Provenance: each value below was estimated by a machine-learned model emulating the named method, and none was calculated or measured. Some random noise has been added.

If you need the association energy (energy released on pairing, with all species neutral) for Y substituting for Ge and Sr on the Ge sublattice side by side in SiGe, ordered as zinc blende (the real alloy is random), ML-estimated HSE06 gives 1.3 eV.
Question: For one H atom in an interstitial position next to the Sr_Hf substitutional defect in HfSiO4 (I41/amd), what is the pairing energy (isolated neutral defects minus neutral pair, positive if bound) in ML-estimated HSE06? Answer: 6.2 eV.
For Be substituting for Si at the buried interface of VN-covered Si(001) (remark: an idealized interface), the segregation energy (dopant energy at the best interface site minus that inside the semiconductor) at the ML-estimated r2SCAN level of theory is -2.3 eV.
Based on ML-estimated HSE06, the neutral-pair binding energy for the Ru-on-Si substitution and one Ru atom in place of a host Si atom in adjacent positions in the SiGe lattice is estimated at 0.4 eV.
Using ML-estimated r2SCAN, we find that the bulk-to-interface transfer energy (dopant energy at the best interface site minus that in the semiconductor) for the Pd interstitial at the Si(001) face beneath a layer of Cr3Si (A15) (remark: an idealized interface) is -1.3 eV.
The ML-estimated HSE06 value of the neutral-state binding energy for substitutional W on the Al site next to one Pd atom in an interstitial position in Al2O3 (C2/m) is 1.7 eV.
For Pt2Ge (Fe2P type) on Si(111) with one Te atom in place of a host Si atom at the interface (remark: an idealized interface), the segregation energy per dopant atom at the ML-estimated r2SCAN level of theory is -1.67 eV.
When the first-neighbour pair formed by Ga occupying one Ge site and a single O interstitial in SiGe (F-43m) is treated with ML-estimated HSE06, the binding energy (neutral pair relative to its separate neutral parts, positive if bound) is 0.5 eV.
The neutral complex binding energy for the 1NN complex of Li substituting for Si with the Nb_i defect in SiGe, ordered as zinc blende (the real alloy is random), according to ML-estimated HSE06, is 2.5 eV.
Estimated interfacial dopant segregation energy for interstitial Zn at the boundary between Ge(001) and a film of NiSi2 (remark: an idealized interface) (ML-estimated r2SCAN): -2.4 eV.
For the Pd-on-Sn substitution paired with an extra H atom between lattice sites at nearest-neighbour distance in rutile SnO2, the binding energy (cost of moving the two defects far apart, all species neutral) at the ML-estimated HSE06 level of theory is 2.31 eV.
